amorphous B0.7Be0.3O1.35 on GaN by ML-r2SCAN with hybrid band edges (remark: a learned potential made the glass; this method failed a lab check) -> conduction band offset (insulator minus the semiconductor) 4.44 eV
amorphous Ge0.7N0.3O2.15 on 4H-SiC by ML-r2SCAN with hybrid band edges (remark: a learned potential made the glass; this method failed a lab check) -> conduction band offset (insulator minus the semiconductor) 0.70 eV
a-Be$_{0.8}$Ba$_{0.2}$O/GaN interface by ML-r2SCAN with hybrid band edges (remark: a learned potential made the glass; this method failed a lab check) -> conduction band offset (insulator minus the semiconductor) 2.22 eV
a-N$_{0.6}$Al$_{0.4}$O$_{1.5}$/4H-SiC interface by ML-r2SCAN with hybrid band edges (remark: a learned potential made the glass; this method failed a lab check) -> conduction band offset (insulator minus the semiconductor) 1.23 eV
a-Hf$_{0.6}$Mg$_{0.4}$O$_{1.37}$N$_{0.15}$/GaN interface by ML-r2SCAN with hybrid band edges (remark: a learned potential made the glass; this method failed a lab check) -> conduction band offset (insulator minus the semiconductor) 1.60 eV
a-Ba$_{2}$Nd$_{2}$O$_{5}$/1L-WSe$_{2}$ interface by ML-r2SCAN with hybrid band edges (remark: a learned potential made the glass; this method failed a lab check; 4f levels left out) -> conduction band offset (insulator minus the semiconductor) 2.61 eV
a-B$_{0.7}$Sc$_{0.3}$O$_{1.5}$/AlGaAs$_{2}$ interface by ML-r2SCAN with hybrid band edges (remark: a learned potential made the glass; this method failed a lab check) -> conduction band offset (insulator minus the semiconductor) 2.27 eV
a-Al$_{0.7}$Zr$_{0.3}$O$_{1.2}$N$_{0.3}$/4H-SiC interface by ML-r2SCAN with hybrid band edges (remark: a learned potential made the glass; this method failed a lab check) -> conduction band offset (insulator minus the semiconductor) 0.55 eV
a-P$_{0.7}$Ta$_{0.3}$O$_{2.5}$/1L-WSe$_{2}$ interface by ML-r2SCAN with hybrid band edges (remark: a learned potential made the glass; this method failed a lab check) -> conduction band offset (insulator minus the semiconductor) 0.53 eV
a-LaTaO$_{4}$/1L-MoS$_{2}$ interface by ML-r2SCAN with hybrid band edges (remark: a learned potential made the glass; this method failed a lab check) -> conduction band offset (insulator minus the semiconductor) 2.74 eV
a-Hf$_{0.9}$Si$_{0.1}$O$_{2}$/1L-WSe$_{2}$ interface by ML-r2SCAN with hybrid band edges (remark: a learned potential made the glass; this method failed a lab check) -> conduction band offset (insulator minus the semiconductor) 1.54 eV
a-Ta$_{0.7}$Si$_{0.3}$O$_{2.35}$/GaP interface by ML-r2SCAN with hybrid band edges (remark: a learned potential made the glass; this method failed a lab check) -> conduction band offset (insulator minus the semiconductor) 0.86 eV
a-TaYO$_{4}$/InAs interface by ML-r2SCAN with hybrid band edges (remark: a learned potential made the glass; this method failed a lab check) -> conduction band offset (insulator minus the semiconductor) 3.08 eV
amorphous La0.9Pr0.1O1.5 on 4H-SiC by ML-r2SCAN with hybrid band edges (remark: a learned potential made the glass; this method failed a lab check; 4f levels left out) -> conduction band offset (insulator minus the semiconductor) 0.02 eV
a-Mg$_{0.6}$Hf$_{0.4}$O$_{1.4}$/GaN interface by ML-r2SCAN with hybrid band edges (remark: a learned potential made the glass; this method failed a lab check) -> conduction band offset (insulator minus the semiconductor) 1.58 eV
a-Al$_{0.8}$La$_{0.2}$O$_{1.29}$N$_{0.14}$/GaN interface by ML-r2SCAN with hybrid band edges (remark: a learned potential made the glass; this method failed a lab check) -> conduction band offset (insulator minus the semiconductor) 2.23 eV
amorphous Al2Ba2O5 on Si by ML-r2SCAN with hybrid band edges (remark: a learned potential made the glass; this method failed a lab check) -> conduction band offset (insulator minus the semiconductor) 1.58 eV
a-P$_{0.8}$Er$_{0.2}$O$_{2.3}$/4H-SiC interface by ML-r2SCAN with hybrid band edges (remark: a learned potential made the glass; this method failed a lab check; 4f levels left out) -> conduction band offset (insulator minus the semiconductor) 4.19 eV
amorphous Sc1O0.91N0.39 on monolayer MoTe2 by ML-r2SCAN with hybrid band edges (remark: a learned potential made the glass; this method failed a lab check) -> conduction band offset (insulator minus the semiconductor) 1.94 eV
amorphous AlGaO3 on monolayer MoS2 by ML-r2SCAN with hybrid band edges (remark: a learned potential made the glass; this method failed a lab check) -> conduction band offset (insulator minus the semiconductor) 1.02 eV
a-Er$_{0.7}$Ga$_{0.3}$O$_{1.5}$/GaN interface by ML-r2SCAN with hybrid band edges (remark: a learned potential made the glass; this method failed a lab check; 4f levels left out) -> conduction band offset (insulator minus the semiconductor) 1.13 eV
a-Tl$_{0.8}$Y$_{0.2}$O$_{1.5}$/GaN interface by ML-r2SCAN with hybrid band edges (remark: a learned potential made the glass; this method failed a lab check) -> conduction band offset (insulator minus the semiconductor) -0.19 eV
a-Ga$_{0.9}$Dy$_{0.1}$O$_{1.5}$/Ge interface by ML-r2SCAN with hybrid band edges (remark: a learned potential made the glass; this method failed a lab check; 4f levels left out) -> conduction band offset (insulator minus the semiconductor) 0.61 eV
amorphous Be0.9Er0.1O1.05 on monolayer MoTe2 by ML-r2SCAN with hybrid band edges (remark: a learned potential made the glass; this method failed a lab check; 4f levels left out) -> conduction band offset (insulator minus the semiconductor) 3.18 eV